CuMoO4 (P21/m); ML-r²SCAN; glass limit of κ_lat: 1.13 W/(m·K)
Ge4N3Sr10 (I4/mmm, No. 139); ML-r²SCAN (remark: probably metallic, and in good metals electrons carry most of the heat); glass limit of κ_lat: 0.597 W/(m·K)
Al4Bi2FeHfSi4 (Cccm, No. 66); ML-r²SCAN (remark: probably metallic, and in good metals electrons carry most of the heat); glass limit of κ_lat: 0.775 W/(m·K)
MgNb2In (P4/mmm); ML-r²SCAN (remark: probably metallic, and in good metals electrons carry most of the heat); glass limit of κ_lat: 0.766 W/(m·K)